Compound	Space group	Theory	Electron effective mass [m_e]
BaBi2SnS6	P21/m	ML-r2SCAN meta-GGA	0.5
As2 Li2 O6 Sn1	P-3m1, No. 164	ML-r2SCAN+rVV10	0.7
Mn3VBr8	R-3m	ML-r2SCAN+U	2.2
Co2 Ge1 S3	P-4, No. 81	ML-r2SCAN+U	1.7
In1 S1 Se1 Y1	Cm, No. 8	ML-r2SCAN+rVV10, without spin-orbit coupling, over all directions	0.5
AgZnF6	P-1	ML-r2SCAN meta-GGA	6
Sc2UO6	P321	ML-r2SCAN meta-GGA	33
F6 Tl1 U1	R-3, No. 148	ML-r2SCAN+U	30
NaBiC4O8	Cmcm	ML-r2SCAN meta-GGA	3
Tl2HfI2Cl4	C2/m	ML-r2SCAN+rVV10	1.6
At5 Cs1 Cu1 Ga1	P3, No. 143	ML-r2SCAN+rVV10	0.3
Si15C15Cl34O8	P-1	ML-r2SCAN+rVV10	11